# Predictions of a model fitted to DFT for real and hypothetical materials

When the TeO₂(100) surface (C2) is calculated with ML-r²SCAN, the surface energy γ is 0.4 J/m2.

We ran ML-r²SCAN on the (100) surface plane of lanthanum zinc germanide (La₂Zn₃Ge) (Fmmm) and found that its surface energy γ is 1.1 J/m2.